According to ML-r2SCAN, Al3Gd2Hg4Re3 in #11 has an unscreened intraband plasma energy of 2.71 eV.